# Learned estimates of DFT results (not simulated directly)

We ran ML-r2SCAN+rVV10 with HSE06 band edges on a trigonal TiSe2 (0001)/orthorhombic GeAsSe (001) stack (remark: this method failed a lab check) and found that its Schottky barrier to the conduction band is 1.56 eV.
When a cubic Laves phase YRh2 (110)/B3 BeTe (110) stack is calculated with ML-r2SCAN+rVV10 with HSE06 band edges (remark: this method failed a lab check), the Schottky barrier to the conduction band is 1.45 eV.
We ran ML-r2SCAN+rVV10 with HSE06 band edges on an orthorhombic PtSi (011)/trigonal CdAs2O6 (10-10) stack (remark: this method failed a lab check) and found that its Schottky barrier to the conduction band is 0.31 eV.
We ran ML-r2SCAN+rVV10 with HSE06 band edges on a cubic ScPt3 (100)/cubic ZrOS (100) stack (remark: this method failed a lab check) and found that its Schottky barrier to the conduction band is 1.21 eV.
When Cmcm ScSi(111) on F-43m InP(110) is calculated with ML-r2SCAN+rVV10 with HSE06 band edges (remark: this method failed a lab check), the Schottky barrier to the conduction band is 0.25 eV.
When a cubic NiMnSb (110)/orthorhombic ZnSiN2 (010) stack is calculated with ML-r2SCAN+rVV10 with HSE06 band edges (remark: this method failed a lab check), the Schottky barrier to the conduction band is 2.43 eV.
When a rutile-type RuO2 (101)/tetragonal BaTiO3 (100) stack is calculated with ML-r2SCAN+rVV10 with HSE06 band edges (remark: this method failed a lab check), the Schottky barrier to the conduction band is 1.07 eV.
When I4/mcm Zr2Ni(101) on I4/mmm Ba2ZrS4(001) is calculated with ML-r2SCAN+rVV10 with HSE06 band edges (remark: this method failed a lab check), the Schottky barrier to the conduction band is -0.93 eV.
When a D03 LaMg3 (100)/orthorhombic BaB2Se6 (001) stack is calculated with ML-r2SCAN+rVV10 with HSE06 band edges (remark: this method failed a lab check), the Schottky barrier to the conduction band is 0.86 eV.
We ran ML-r2SCAN+rVV10 with HSE06 band edges on P-3m1 PdTe2(0001) on Fm-3m CaO(100), fit 2 (remark: this method failed a lab check) and found that its Schottky barrier to the conduction band is 4.15 eV.
When a cubic HfC (100)/hexagonal LaBr3 (10-11) stack is calculated with ML-r2SCAN+rVV10 with HSE06 band edges (remark: this method failed a lab check), the Schottky barrier to the conduction band is 1.13 eV.
When a rock-salt NbN (100)/rhombohedral MgAl2Se4 (0001) stack is calculated with ML-r2SCAN+rVV10 with HSE06 band edges (remark: this method failed a lab check), the Schottky barrier to the conduction band is -0.14 eV.
When a cubic LaB6 (111)/orthorhombic SrSi6N8 (010) stack is calculated with ML-r2SCAN+rVV10 with HSE06 band edges (remark: this method failed a lab check), the Schottky barrier to the conduction band is 2.31 eV.
We ran ML-r2SCAN+rVV10 with HSE06 band edges on a MgCu2-type ScNi2 (100)/SiC (110) (F-43m) stack (remark: this method failed a lab check) and found that its Schottky barrier to the conduction band is 0.68 eV.
We ran ML-r2SCAN+rVV10 with HSE06 band edges on a cubic Fe (100)/orthorhombic Sn2S3 (001) stack (remark: this method failed a lab check) and found that its Schottky barrier to the conduction band is 0.66 eV.
We ran ML-r2SCAN+rVV10 with HSE06 band edges on a face-centered cubic Au (110)/trigonal La2O3 (0001) stack (remark: this method failed a lab check) and found that its Schottky barrier to the conduction band is 2.95 eV.
We ran ML-r2SCAN+rVV10 with HSE06 band edges on a monoclinic Nb2Se (001)/M'-type GdTaO4 (001) stack, fit 3 (remark: this method failed a lab check; 4f levels left out) and found that its Schottky barrier to the conduction band is 1.01 eV.
When a tetragonal CoPt (100)/cubic CaO (100) stack is calculated with ML-r2SCAN+rVV10 with HSE06 band edges (remark: this method failed a lab check), the Schottky barrier to the conduction band is 2.32 eV.
We ran ML-r2SCAN+rVV10 with HSE06 band edges on Fm-3m NdSb(100) on Fm-3m CaO(100) (remark: this method failed a lab check; 4f levels left out) and found that its Schottky barrier to the conduction band is 2.41 eV.
When a Mn5Si3-type Ti5Si3 (0001)/cubic CaTe (100) stack is calculated with ML-r2SCAN+rVV10 with HSE06 band edges (remark: this method failed a lab check), the Schottky barrier to the conduction band is 0.29 eV.
When Fm-3m TaC(100) on Fm-3m BaF2(111) is calculated with ML-r2SCAN+rVV10 with HSE06 band edges (remark: this method failed a lab check), the Schottky barrier to the conduction band is 2.05 eV.
When a cubic LaMg2 (111)/cubic Ge (100) stack is calculated with ML-r2SCAN+rVV10 with HSE06 band edges (remark: this method failed a lab check), the Schottky barrier to the conduction band is 0.45 eV.
We ran ML-r2SCAN+rVV10 with HSE06 band edges on a hexagonal PtSn (10-10)/trigonal CaMg2As2 (10-11) stack (remark: this method failed a lab check) and found that its Schottky barrier to the conduction band is 1.10 eV.
We ran ML-r2SCAN+rVV10 with HSE06 band edges on a cubic Pd3Sn (110)/cubic Cu3TaSe4 (110) stack (remark: this method failed a lab check) and found that its Schottky barrier to the conduction band is 1.24 eV.